amorphous Ge32S60Se8 by ML-r²SCAN+rVV10 (remark: a learned potential made the glass) -> density (d) 2.80 g/cm³
C16H11Br3S2 (P-1) by ML-r²SCAN+rVV10 -> electron effective mass m* 4.5 m_0
PbRu₃Bi₄Np₄O₂₄ (P4₂nm) by ML-DFT (r2SCAN) -> ε(0) 34.6
MgMn2As2 (P-3m1), Al on Mg's site by ML-hybrid DFT (HSE06) (remark: further charges may be stable) -> acceptor ionization energy (0/−) 1.11 eV
IrMgS₃ (Cmcm), Mg vacancy diffusion, path: the easiest by ML-r²SCAN on a learned potential's paths -> migration barrier 1.05 eV
SrIn₂P₂(101̄0) (P6₃/mmc)/GaN(110) (F4̄3m) junction by ML-r²SCAN+rVV10 with HSE06 band edges -> valence band step from GaN to SrIn₂P₂ 2.62 eV
Mo₂MgLa₄O₁₂ (P1̄) by ML-r²SCAN+U -> m_h* 10.7 m_0
WAl₂N₃ (P3m1), neutral v_{N}, N-rich by ML-DFT (r2SCAN) -> ΔE_f 3.02 eV